Formula	Theory	Remark	Schottky barrier Φ_n [eV]
cubic ScSe (100)/zinc-blende AlSb (110) stack	ML-r2SCAN+rVV10 with HSE06 band edges	this method failed a lab check	1.0
I4/mmm MoSi2(001) on P42/mnm SnO2(100), fit 2	ML-r2SCAN+rVV10 with HSE06 band edges	this method failed a lab check	-0.4